Properties predicted by machine learning (not simulated directly).

When Er5Co3C (P4/mmm) is calculated with ML-r2SCAN (remark: 4f moments left out), the magnitude of the spin polarization at the Fermi level is 0 %.

We ran ML-r2SCAN on La9Al3O2 (P-3m1) and found that its K/G is 1.7.